## glassy B-Si-Al-O-N (cation ratio B:Si:Al = 47:27:26, N/(N+O) = 0.24)
ML-r²SCAN with HSE06's shift results
remark: a learned potential made the glass; this method failed a lab check
estimated Tauc optical gap: 5.6 eV

## (101̄) monoclinic HMnNa₂O₁₃Si₃Sr₂ surface (space group P2₁/m), from the bulk band edges
ML-HSE results
valence band maximum below the vacuum level: 7.0 eV

## rhombohedral lithium niobate (space group R3̄c), substitutional carbon on the oxygen site
ML-r²SCAN with HSE06 band edges results
remark: further charges may be stable
acceptor ionization energy (0/−1): 3.0 eV

## BaₓSr₁₋ₓHfO₃ (x = 0.5)/Ba₀.₅Pb₀.₅Hf₀.₇₅Ge₀.₂₅O₃ heterojunction, coherently strained to (001)-oriented BaSnO₃
an ML model of a dielectric-dependent hybrid + spin-orbit coupling results
remark: this method failed a lab check
band offset VBM(Ba₀.₅Sr₀.₅HfO₃) − VBM(Ba₀.₅Pb₀.₅Hf₀.₇₅Ge₀.₂₅O₃): -0.7 eV